Rough figures, taken from calculations and perturbed at random.

With the approximate r²SCAN+rVV10 with HSE06 band edges functional, the valence offset (film less substrate) for P42/mnm MgF2(100) on Pm-3m Ca3SnO(110) works out to -8.68 eV.
For a carbon-for-aluminum substitution in sapphire (Al2O3), approximate PBE0 gives the metastable transition level above valence band (-1/-2) as about 6.52 eV.
The predicted metastable transition level below conduction band (0/-1) for a defect pair of a fluorine-for-oxygen substitution and antisite nitrogen on the oxygen sublattice in sinoite (Si2N2O), using approximate HSE06, is about 1.14 eV.
Next is a defect pair of a barium-for-hafnium substitution and a scandium-for-hafnium substitution in monoclinic HfO2 (P2_1/c), where approximate PBE0 puts the metastable transition level above valence band (-2/-3) at 2.44 eV.
In this work, the valence offset (film less substrate) for WSe2(0001)/SnWO4(010) at the approximate r²SCAN+rVV10 with HSE06 band edges level is 0.59 eV.
Next is a defect pair of a fluorine-for-oxygen substitution and a hafnium vacancy in monoclinic HfO2, where approximate r2SCAN puts the lowest energy found relative to the nearest pair (charge -3, 4.87 Å apart) at about 1.22 eV.
The conduction offset (film less substrate) obtained with approximate r²SCAN+rVV10 with HSE06 band edges for TiS3(10-1)/Ba3Nb2O8(01-12) is about -3.1 eV.
The approximate r2SCAN prediction for the segregation energy (from the interior of Si) of C in place of Ge or Si at the interface of Si0.75Ge0.25 on Si(110) (0.6×10¹⁴ per cm²) (remark: the alloy is an ordered stand-in) is -0.1 eV.
Based on approximate HSE06, the binding energy (positive if they attract) (between neutral defects) for As on Si's site next to P on Si's site in zinc-blende SiGe (F-43m, an ordered alloy) (remark: As_Si–P_Si(+1) can rearrange into a lower defect; As_Si–P_Si can rearrange into a lower defect; P_Si(+1) can rearrange into a lower defect) is estimated at about 0.39 eV.
In approximate r2SCAN, the migration barrier (in all three dimensions) associated with N migration by the vacancy mechanism in InP (F-43m, zinc-blende, on P's site, paired with a vacancy of P, charge -1) is about 2.22 eV.
For a system consisting of the Ge–Al0.6875In0.3125P heterointerface, strained to Ge (110), the approximate HSE06+SOC hole barrier from the first layer into the second is about 1.38 eV.
In the case of C solute in Mo at 500 K, the free energy of segregation to grain boundaries from approximate r2SCAN is -1.93 eV.
We consider sample 2 of the contact of amorphous Co0.50Si0.50 on silicon with Si replaced by P at plane 4, site 1 (4 Si neighbours), for which the approximate HSE06+SOC shift of the electron barrier is -1.0 eV.
Using approximate HSE06+SOC, we find that the hole barrier from the first layer into the second for GaP/GaAs0.625P0.375 on GaP(001) is -0.4 eV.
Result for P_Si in the film at the a-Ti0.50Si0.50/Si interface (wide sample 4, site 8, coordination: 4 Ti, 5 Si), approximate r²SCAN (VASP, relaxed) level, shift of the electron barrier: about 0.2 eV.
Density functional theory with approximate r²SCAN+rVV10 puts the work of separation for a hexagonal MoTe2(0001)/HfS2(0001) junction at 1.16 J/m².
